These calculated values have been blurred a little, so none is exact

approximate r2SCAN run on WSe2 (space group P63/mmc), -1 state of vacancy-mediated N_Se (V_Se partner), bulk 2H finished: migration energy (within the (0 0 1) plane) = 2.58 eV
approximate r2SCAN run on HfO2, +1 state of F_O with a neighbouring V_O, monoclinic finished: hopping barrier for long-range diffusion (within the (1 0 0) plane) = 2.77 eV
approximate r2SCAN run on BN (space group F-43m), Ag migration by the interstitial mechanism, zinc-blende, charge +1 finished: energy barrier for diffusion (excluding formation) (in all three dimensions) = 1.81 eV
approximate r2SCAN run on fluorite CaF2, 0 state of mobile interstitial Ni finished: migration barrier (in all three dimensions) = 0.99 eV
approximate r2SCAN run on rutile SnO2, vacancy-assisted Hf on Sn sites (with V_Sn) in the -4 charge state (remark: r2SCAN's barrier changed by -0.36 eV from the smaller supercell to the larger, so it may not be converged in the cell's size) finished: migration barrier (along [0 0 1]) = 3.3 eV
approximate r2SCAN run on AlN (space group P63mc), interstitial Ga atoms with charge +1, wurtzite finished: migration barrier (within the (0 0 1) plane) = 0.4 eV
approximate r2SCAN run on BAs (space group F-43m), interstitial Cl diffusion, zinc-blende, charge -1 finished: energy barrier for diffusion (excluding formation) (in all three dimensions) = 1.57 eV
approximate r2SCAN run on β-Ga2O3, Ta_i in charge state +3 (remark: In r2SCAN a form with the displaced host atom further from the guest, or the host further rearranged, lies up to 0.5 eV below the lowest compact form) finished: migration barrier (along [0 0 1]) = 0.98 eV
approximate r2SCAN run on GeO2 (space group P3121), Br migration by the interstitial mechanism, α-quartz, charge +1 finished: diffusion barrier (along [0 0 1]) = 1.02 eV
approximate r2SCAN run on 3C-SiC, interstitially diffusing S in the +2 charge state finished: migration energy (in all three dimensions) = 2.3 eV
approximate HSE06 run on Al2O3, mobile interstitial As with charge -1, corundum finished: activation energy for migration (in all three dimensions) = 0.95 eV
approximate HSE06 run on ZrSiO4 (space group I41/amd), interstitial P diffusion, zircon-type, charge -1 finished: migration barrier (along [0 0 1]) = 0.74 eV
approximate HSE06 run on monoclinic ZrO2, Pt interstitial carrying total charge 0 (remark: The lowest form's or the saddle's largest moves, in the smaller cell and then in HSE06, add up to over 0.8 Å, so HSE06's value is less sure) finished: migration energy (within the (1 0 0) plane) = 2.76 eV
approximate r2SCAN run on diamond, B_i, q = +1 finished: kinetic barrier to long-range diffusion (in all three dimensions) = 0.4 eV
approximate HSE06 run on GaAs (space group F-43m), N_As-V_As pair carrying total charge +1, zinc-blende finished: long-range migration barrier (in all three dimensions) = 2.28 eV
approximate r2SCAN run on AlAs, interstitially diffusing Sb with charge -1, zinc-blende (remark: In r2SCAN a form with the displaced host atom further from the guest, or the host further rearranged, lies up to 0.6 eV below the lowest compact form) finished: migration barrier (in all three dimensions) = 0.95 eV
approximate HSE06 run on SiO2 (space group P3221), +1 state of N on O moving with a neighbouring V_O, α-quartz (remark: r2SCAN's barrier changed by -0.33 eV from the smaller supercell to the larger, so it may not be converged in the cell's size; In r2SCAN a form with the empty site further from the guest, or the host further rearranged, lies up to 1.1 eV below the lowest compact form; The r2SCAN search in 72 sites also met a path whose top is at only about 3.4 eV) finished: activation energy for migration (in all three dimensions) = 3.86 eV
approximate r2SCAN run on Si (space group Fd-3m), Ga migration by the vacancy mechanism, diamond-cubic, on Si's site, paired with a vacancy of Si, charge -1, unpaired electrons: 2 finished: long-range migration barrier (in all three dimensions) = 1.44 eV
approximate HSE06 run on Si3N4, interstitial Ga atoms, q = +1, β-phase finished: long-range migration barrier (along [0 0 1]) = 0.2 eV
approximate r2SCAN run on wurtzite GaN, B_Ga + V_Ga complex, q = -3 finished: diffusion barrier (in all three dimensions) = 2.27 eV
approximate r2SCAN run on rock-salt ZrN, W_Zr with a neighbouring V_Zr (remark: The lowest form has the vacancy as far from the guest as the definition allows, so they may repel, and be kept together only by the definition) finished: hopping barrier for long-range diffusion (in all three dimensions) = 3.94 eV